Crystal & Functional & Remark & Result \\
\hline
KNbO3/LaAlO3 on SrTiO3(001) & an ML model of a dielectric-dependent hybrid+SOC & this method failed a lab check & conduction-band edge of LaAlO3 above that of KNbO3 2.55 eV \\
LaGaO3/LaAl0.5Sc0.5O3 heterojunction, strained to KTa0.25Nb0.75O3 (001) & an ML model of a dielectric-dependent hybrid+SOC & this method failed a lab check & conduction-band edge of LaAl0.5Sc0.5O3 above that of LaGaO3 0.84 eV \\
La0.5Bi0.5Al0.25Sc0.75O3/NaNbO3 heterojunction, strained to GdScO3 (001) & an ML model of a dielectric-dependent hybrid+SOC & this method failed a lab check & conduction-band edge of NaNbO3 above that of La0.5Bi0.5Al0.25Sc0.75O3 -1.16 eV \\
AgTaO3/Y0.5Bi0.5Al0.25Sc0.75O3 heterojunction, strained to Na0.5Ag0.5NbO3 (001) & an ML model of a dielectric-dependent hybrid+SOC & this method failed a lab check & conduction-band edge of Y0.5Bi0.5Al0.25Sc0.75O3 above that of AgTaO3 1.23 eV \\
β-Al0.75Ga1.25O3/β-Al0.25In0.25Ga1.5O3 heterojunction, strained to β-AlIn0.25Ga0.75O3 (010) & an ML model of a dielectric-dependent hybrid+SOC & this method failed a lab check & conduction-band edge of β-Al0.25In0.25Ga1.5O3 above that of β-Al0.75Ga1.25O3 -0.81 eV \\
SrHfO3/LaGa0.5Sc0.5O3 heterojunction, strained to SrSnO3 (001) & an ML model of a dielectric-dependent hybrid+SOC & this method failed a lab check & conduction-band edge of LaGa0.5Sc0.5O3 above that of SrHfO3 0.54 eV \\
PbTiO3/LaAl0.25Y0.75O3 heterojunction, strained to SrTiO3 (001) & an ML model of a dielectric-dependent hybrid+SOC & this method failed a lab check & conduction-band edge of LaAl0.25Y0.75O3 above that of PbTiO3 3.26 eV \\
β-AlIn0.25Ga0.75O3/β-Al1.5In0.5O3 on β-Al0.5Ga1.5O3(010) & an ML model of a dielectric-dependent hybrid+SOC & this method failed a lab check & conduction-band edge of β-Al1.5In0.5O3 above that of β-AlIn0.25Ga0.75O3 0.17 eV \\
AgNbO3/SrZr0.25Sn0.75O3 on Sr0.5Pb0.5Hf0.75Ge0.25O3(001) & an ML model of a dielectric-dependent hybrid+SOC & this method failed a lab check & conduction-band edge of SrZr0.25Sn0.75O3 above that of AgNbO3 1.87 eV \\
LaGaO3/NaSbO3 on SrSnO3(001) & an ML model of a dielectric-dependent hybrid+SOC & this method failed a lab check & conduction-band edge of NaSbO3 above that of LaGaO3 -3.16 eV \\
PbTiO3/BaTiO3 on KTaO3(001) & an ML model of a dielectric-dependent hybrid+SOC & this method failed a lab check & conduction-band edge of BaTiO3 above that of PbTiO3 -0.05 eV \\
NaTa0.25Sb0.75O3/SrZr0.75Hf0.25O3 heterojunction, strained to GdScO3 (001) & an ML model of a dielectric-dependent hybrid+SOC & this method failed a lab check & conduction-band edge of SrZr0.75Hf0.25O3 above that of NaTa0.25Sb0.75O3 2.32 eV \\
YGa0.75Sc0.25O3/LaAl0.75Ga0.25O3 heterojunction, strained to YGa0.75Sc0.25O3 (001) & an ML model of a dielectric-dependent hybrid+SOC & this method failed a lab check & conduction-band edge of LaAl0.75Ga0.25O3 above that of YGa0.75Sc0.25O3 -0.69 eV \\
β-Al1.25In0.5Ga0.25O3/β-Al0.25In0.25Ga1.5O3 heterojunction, strained to β-Ga2O3 (−201) & an ML model of a dielectric-dependent hybrid+SOC & this method failed a lab check & conduction-band edge of β-Al0.25In0.25Ga1.5O3 above that of β-Al1.25In0.5Ga0.25O3 -0.51 eV \\
BiInO3/KNbO3 on SrTiO3(001) & an ML model of a dielectric-dependent hybrid+SOC & this method failed a lab check & conduction-band edge of KNbO3 above that of BiInO3 -1.42 eV \\
β-Al1.25In0.5Ga0.25O3/β-Al0.5Ga1.5O3 heterojunction, strained to β-Ga2O3 (−201) & an ML model of a dielectric-dependent hybrid+SOC & this method failed a lab check & conduction-band edge of β-Al0.5Ga1.5O3 above that of β-Al1.25In0.5Ga0.25O3 -0.29 eV \\
KTa0.5Sb0.5O3/K0.5Na0.5Ta0.25Nb0.75O3 heterojunction, strained to SrHf0.5Sn0.5O3 (001) & an ML model of a dielectric-dependent hybrid+SOC & this method failed a lab check & conduction-band edge of K0.5Na0.5Ta0.25Nb0.75O3 above that of KTa0.5Sb0.5O3 -1.19 eV \\
La0.5Bi0.5ScO3/BiGaO3 heterojunction, strained to BaSn0.25Ti0.75O3 (001) & an ML model of a dielectric-dependent hybrid+SOC & this method failed a lab check & conduction-band edge of BiGaO3 above that of La0.5Bi0.5ScO3 -0.65 eV \\
LaGa0.75Sc0.25O3/Sr0.5Ca0.5HfO3 on LaScO3(001) & an ML model of a dielectric-dependent hybrid+SOC & this method failed a lab check & conduction-band edge of Sr0.5Ca0.5HfO3 above that of LaGa0.75Sc0.25O3 -0.22 eV \\
β-Al0.25Ga1.75O3/β-Ga2O3 heterojunction, strained to β-AlIn0.5Ga0.5O3 (001) & an ML model of a dielectric-dependent hybrid+SOC & this method failed a lab check & conduction-band edge of β-Ga2O3 above that of β-Al0.25Ga1.75O3 -0.18 eV \\
SrSnO3/LaSc0.25Y0.75O3 heterojunction, strained to PbSn0.75Ti0.25O3 (001) & an ML model of a dielectric-dependent hybrid+SOC & this method failed a lab check & conduction-band edge of LaSc0.25Y0.75O3 above that of SrSnO3 3.08 eV \\
AgSbO3/K0.5Ag0.5TaO3 heterojunction, strained to BaTiO3 (001) & an ML model of a dielectric-dependent hybrid+SOC & this method failed a lab check & conduction-band edge of K0.5Ag0.5TaO3 above that of AgSbO3 2.11 eV \\
BiScO3/Ba0.5Sr0.5ZrO3 on SrTiO3(001) & an ML model of a dielectric-dependent hybrid+SOC & this method failed a lab check & conduction-band edge of Ba0.5Sr0.5ZrO3 above that of BiScO3 0.65 eV \\
SrZrO3/LaAlO3 heterojunction, strained to SrTiO3 (001) & an ML model of a dielectric-dependent hybrid+SOC & this method failed a lab check & conduction-band edge of LaAlO3 above that of SrZrO3 -0.07 eV \\